Estimated by a model fitted to DFT

crystal	space group	system	method	remark	result
bcc Mo	-	Zn_Mo + V_Mo complex	ML-predicted r2SCAN	-	rate-limiting migration barrier 1.53 eV
AlN	-	substitutional Mo on the Al sublattice diffusing with a Al vacancy in the -2 charge state, wurtzite	estimated r2SCAN	-	migration barrier 2.95 eV
rhombohedral LaAlO3	-	Be on La's site next to Sb on Al's site	ML-estimated HSE06	shallow levels aren't counted	+3/+2 ionization level above the VBM 0.28 eV
HfO2	Pca21	B on Hf's site next to B on Hf's site	ML-estimated HSE06	shallow levels aren't counted	thermodynamic +1/0 level above the valence band 1.13 eV